Predictions of a model fitted to DFT (not first-principles results)

[ML-r2SCAN+rVV10] amorphous (Nb2O5)0.435(HfO2)0.473(B2O3)0.092 (remark: a learned potential made the glass): modulus of elasticity = 82 GPa
[ML-DFT-HSE06] PtMnBa2O6 in Pmma, no. 51, (111) slab, from the bulk band edges: ionization potential = 5.38 eV
[ML-DFT-HSE06] Bi3Ni2Cu3Hf5Sb2 in I4/mmm, no. 139: predicted energy gap = 0.00 eV
[ML-HSEsol] Hf2PbSrS6 in Pmn21, no. 31: electronic dielectric constant = 7.88
[ML-DFT-r2SCAN] Ti in Pm-3n, dilute Al solute: ΔH_sol (elemental solute reference) = -1.08 eV
[an ML model of a dielectric-dependent hybrid with spin–orbit coupling] junction between β-AlxIn1−xGaO3 (x = 0.5) and β-AlGaO3 on a (001) β-Al0.75Ga1.25O3 substrate (remark: this method failed a lab check): conduction band offset of β-AlGaO3 with respect to β-Al0.5In0.5GaO3 = 1.08 eV
[ML-r2SCANh] Na3Li2Cd3Ti4O12 in C2/m: electronic dielectric constant = 4.98
[ML-r2SCAN+rVV10] PtSe2 in P-3m1, no. 164: isotope-pure κph at room temperature, averaged over directions (BTE, r2SCAN) = 42 W/mK
[ML-r2SCAN+rVV10 with HSE06 band edges] interface between Ni(001) and fluorite-type SrF2(110): n-SBH = 3.69 eV
[ML-DFT-r2SCAN] K2SeO3 in P-3, no. 147, paired O-on-Se and Se-on-O antisites, charge: 0: antisite pair formation energy (nearby sites) = 4.87 eV
[ML-r2SCAN with HSE06 band edges] TiCa4N4 in P-1, no. 2, Ca vacancy defect, in the growth regime where the defect forms most readily (remark: further charges may be stable): formation energy ΔEf with the Fermi level at the center of the bandgap = 3.01 eV
[ML-r2SCAN+rVV10] amorphous Hf0.79Si0.15La0.06O1.97 (remark: a learned potential made the glass): per-atom formation energy = -3.62 eV atom⁻¹